Approximate values from a learned model for materials that may not exist (not simulated directly):

compound; space group; theory; valence-band hole effective mass [mₑ]
Al2 H8 Li1 Na1; Pnma; ML-DFT-r2SCAN; 2.08
Ca2GeSe2S2; Ama2; ML-r²SCAN+rVV10; 1.04
Ga2 Mn1 O12 P3; Pm; ML-r²SCAN+U; 3.5
GeB4O7; Pmn21; ML-DFT-r2SCAN; 1.80
Ag1 I2 Tl1; P2_1/c; ML-r²SCAN+rVV10; 1.36
Fe1 O6 Sn2 Zn1; Fddd; ML-r²SCAN+U; 15.4
Ba1 Mn2 Se3; Immm; ML-r²SCAN+U; 0.80
FeH10Pb8O12; P-421m; ML-r²SCAN+U+rVV10; 14.5